Values estimated by a neural network for possibly hypothetical materials (not calculations):

| formula | symmetry | functional | m_e* [m_e] |
|---|---|---|---|
| hexagonal ordered Cs0.25K0.25Rb0.5ZnSb | P6_3 | ML-r2SCAN+rVV10 | 0.221 |
| monoclinic CdSn2O2BrCl | Cm | ML-r2SCAN+rVV10 | 0.59 |
| tetragonal Th2N2Se | I4/mmm | ML-DFT (r2SCAN) | 0.63 |
| trigonal Na2CeP2 | P-3m1 | ML-DFT (r2SCAN) | 25.6 |
| monoclinic (VO)2(SO3)3 | P2_1/c | ML-DFT (r2SCAN) | 11.1 |
| orthorhombic LiAsF6·H2O | Imma | ML-DFT (r2SCAN) | 0.92 |
| triclinic PtCs2I4 | P-1 | ML-r2SCAN+rVV10 | 0.97 |
| C17H12Cl2AlO | P-1 | ML-r2SCAN+rVV10 | 4.8 |
| orthorhombic Zn3MoN4 | Pmn2_1 | ML-DFT (r2SCAN) | 1.91 |
| orthorhombic ordered AgTa0.5Nb0.5O3 | P2_12_12 | ML-DFT (r2SCAN) | 0.83 |
| monoclinic ordered Cs0.5Na0.5InI2 | P2/m | ML-r2SCAN+rVV10 | 0.44 |
| monoclinic ordered K3Al0.6In0.4Te1.2Se1.8 | C2/c | ML-r2SCAN+rVV10 | 0.47 |
| rhombohedral RuOs3Si4 | R3 | ML-DFT (r2SCAN) | 1.47 |
| monoclinic Lu2MnZrO6 | P2_1/c | ML-r2SCAN+U | 2.54 |
| orthorhombic CrZrNbO6 | Imma | ML-r2SCAN+U | 1.14 |
| rhombohedral Mg2Co3O8 | R3m | ML-DFT (r2SCAN) | 5.7 |
| monoclinic C14H8N2S2 | P2_1/c | ML-r2SCAN+rVV10 | 4.1 |
| CaN2Br2 | Cc | ML-r2SCAN+rVV10 | 1.98 |
| triclinic Ba22H32S4 | P-1 | ML-r2SCAN+rVV10 | 1.43 |
| C17H12Cl2Ta2O2La | P-1 | ML-r2SCAN+rVV10 | 7.9 |
| tetragonal LiBaAl3N4 | I4_1/a | ML-DFT (r2SCAN) | 0.87 |
| BeC4O4·4H2O | Cmcm | ML-r2SCAN+rVV10 | 3.2 |
| monoclinic K2Ag2ZrTe4 | C2 | ML-r2SCAN+rVV10 | 0.99 |
| Ca4Mg6I6Br15Cl4 | C2/m | ML-r2SCAN+rVV10 | 6.7 |
| monoclinic ZnCoMo3Se3F23 | Cm | ML-r2SCAN+U | 22.6 |
| rhombohedral Ag2TiI6 | R-3 | ML-r2SCAN+rVV10 | 2.05 |
| K2LaNbSeSCl7 | P-1 | ML-r2SCAN+rVV10 | 9.4 |
| rhombohedral Fe3Se3(PSe4) | R3m | ML-r2SCAN+U | 4.8 |
| orthorhombic LaAgOSe | Pcca | ML-DFT (r2SCAN) | 0.47 |
| orthorhombic PbMnCoO4 | Imma | ML-r2SCAN+U | 0.91 |
| hexagonal ZrZnO3 | P6_3/mmc | ML-DFT (r2SCAN) | 0.45 |
| BiTiO3 | I4cm | ML-r2SCAN+U | 0.61 |